Learned estimates of DFT results for real and hypothetical materials.

compound  symmetry  theory  result
lead iodide monolayer in contact with palladium (110)  -  ML-r²SCAN+rVV10  work of adhesion W_adh for rigid separation 1.5 J m⁻²
Ba₂Ca₃PrNb₁₃O₃₉  P1  ML-r²SCAN  valence-band hole effective mass 6 m0